Within ML-r²SCAN+rVV10, Zn3InNSe3 (R3m) is found to have a bulk modulus of 80 GPa.

Within ML-r²SCAN+rVV10, amorphous Si0.58Ga0.42O1.79 (remark: a learned potential made the glass) is found to have a formation energy of -2.54 eV/atom.

TaOI3 (C2) (at 300 K) was studied in ML-r²SCAN+rVV10, where its isotopically pure lattice thermal conductivity equals 3.12 W/(m K).

Tc dissolved in Ta at 550 K was studied in ML-r²SCAN, where its free energy of segregation to grain boundaries equals -0.19 eV.

Within ML-r²SCAN+rVV10, Zn5Cd3 (I4/mcm) is found to have an energy of formation of 0.06 eV per atom.

the KNbxSb1−xO3 (x = 0.75)–PbSnO3 heterointerface on Sr0.5Pb0.5Zr0.5Ti0.5O3(001) was studied in an ML model of a dielectric-dependent hybrid + spin-orbit coupling (remark: this method failed a lab check), where its electron barrier from the first layer into the second equals 0.56 eV.

YPt3 on an InGaP2(110) substrate was studied in ML-r²SCAN with HSE06 band edges (remark: this method failed a lab check), where its electron barrier equals 0.88 eV.

HfBeBC(0001) surface (P-3m1) was studied in ML-r²SCAN, where its surface energy equals 1.64 J/m².